formula	space group	theory	hole density of states mass [m_e]
C18H48B5	R3	ML-r²SCAN+rVV10	15
Zr3Sc6V6Ni2O30	P-1	ML-r²SCAN+U	8
Fr2RbYF6	Fm-3m	ML-DFT-r2SCAN	29
Cu2ReI6	R-3	ML-r²SCAN+rVV10	4
InS2	P-1	ML-r²SCAN+rVV10	3.6
RbNa2NpO4	Fmmm	ML-DFT-r2SCAN	12
Ag4CoF6	Cmcm	ML-r²SCAN+U	9
Na2In2SiS6	Cc	ML-DFT-r2SCAN	2.8
BaMn(SO4)2	R-3	ML-r²SCAN+U	9
Cs2K6Be9Hg3Te8	Cmmm	ML-r²SCAN+rVV10	2.0
C16H13IV2O4S	P-1	ML-r²SCAN+rVV10	10
BaCdNiF6	P-31c	ML-DFT-r2SCAN	21
CoFe(PO4)Cl	Cc	ML-r²SCAN+U	17
Yb2O2(SiO3)	Cmcm	ML-DFT-r2SCAN	6
C8H12SrCl4O6V2	P2_1/c	ML-r²SCAN+rVV10	11
HfSeS	C2/m	ML-r²SCAN+rVV10	1.0